Estimated by a model fitted to DFT

compound & space group & system & theory & remark & result \\
\hline
BN & F-43m & Be on B's site next to interstitial Fe & ML-predicted HSE06 & - & binding energy (positive if they attract) (Be_B(-1) + Fe_i(0) → Be_B–Fe_i(-1)) 0.47 eV \\
monoclinic HfO2 & P21/c & Al on Hf's site next to Hf on O's site & surrogate HSE06 & - & association energy for Al_Hf(-1) + Hf_O(-1) → Al_Hf–Hf_O(-2) 1.36 eV \\
rhombohedral perovskite LaAlO3 & - & B_La substitution paired with a F interstitial & ML-HSE06 & - & Fermi-level-dependent binding energy at mid-gap 0.87 eV \\
monoclinic ZrO2 & P21/c & Be on Zr's site next to Cl on O's site & ML-HSE06 & - & pair binding energy for a Fermi level at the conduction band's bottom 1.79 eV \\
4H-SiC & - & first-neighbour pair formed by B occupying one C site and Ni at an interstitial site & surrogate HSE06 & shallow levels aren't counted & ε(+1/0) above the valence band maximum 0.95 eV \\
CuAu-I ordered InGaAs2 & P-4m2 & Y at a Ga site beside Nb replacing a Ga atom, an ordered alloy & surrogate HSE06 & shallow levels aren't counted & transition level above valence band (+2/0) 0.34 eV \\
α-quartz SiO2 & P3221 & Hf_Si-C_i pair & ML-HSE06 & - & fixed-charge binding energy for Hf_Si(0) + C_i(-1) → Hf_Si–C_i(-1) 1.09 eV \\
bulk 2H-WS2 & - & complex of the Ni interstitial and a single N atom replacing S at nearest-neighbour separation & surrogate HSE06 & - & pair binding energy (N_S(-1) + Ni_i(+1) → N_S–Ni_i(0)) 0.9 eV \\